Surrogate-model predictions

## Ni3S2 (10-11)/SrF2 (110) junction
ML-predicted r2SCAN+rVV10 results
remark: this method failed a lab check: work of separation
work of separation: 0.53 J/m²

## Fm-3m NiSi2(110) on P6/mmm YSi2(11-20)
ML-predicted r2SCAN+rVV10 results
work of separation: 1.45 J/m²

## P6/mmm NbAu2(10-10) on F-43m ScAuSn(110)
ML-predicted r2SCAN+rVV10 results
remark: this method failed a lab check: work of separation
work of separation: 3.29 J/m²

## Ti2O3 (01-12)/WC (10-10) junction
ML-predicted r2SCAN+rVV10 results
work of separation: 3.04 J/m²

## R-3c LaCuO3(10-14) on Fm-3m LaMg3(110)
ML-predicted r2SCAN+rVV10 results
work of separation: 7.14 J/m²

## YTaO4 (001)/SiGe (110) junction
ML-predicted r2SCAN+rVV10 results
work of separation: 1.07 J/m²

## Ca (111)/ThCu2P2 (0001) junction
ML-predicted r2SCAN+rVV10 results
remark: this method failed a lab check: work of separation
work of separation: 2.36 J/m²

## Ti2GaC (0001)/hexagonal GaN (0001)B junction
ML-predicted r2SCAN+rVV10 results
remark: this method failed a lab check: work of separation
work of separation: 4.74 J/m²

## Pm-3m YPt3(100) on Pnnm PtO2(010)
ML-predicted r2SCAN+rVV10 results
remark: this method failed a lab check: work of separation
work of separation: 3.85 J/m²

## TiH2 (101)/cubic TaN (100) junction
ML-predicted r2SCAN+rVV10 results
work of separation: 1.76 J/m²

## Al (110)/NdRhO3 (001) junction
ML-predicted r2SCAN+rVV10 results
remark: this method failed a lab check: work of separation
work of separation: 3.42 J/m²

## TiSi2 (010) (Cmcm)/CaTi2O4 (001) junction
ML-predicted r2SCAN+rVV10 results
work of separation: 2.05 J/m²

## Pb(111) on LiTaO3(10−10) (lithium niobate structure)
ML-predicted r2SCAN+rVV10 results
remark: this method failed a lab check: a work of adhesion's change between two substrates
work of separation: 0.51 J/m²

## Hf3Te2 (001)/Hf (0001) junction
ML-predicted r2SCAN+rVV10 results
work of separation: 1.69 J/m²

## Ta (100)/Zr3O (0001) junction
ML-predicted r2SCAN+rVV10 results
work of separation: 3.89 J/m²

## Ag (100)/BaMoO3 (100) junction
ML-predicted r2SCAN+rVV10 results
work of separation: 1.41 J/m²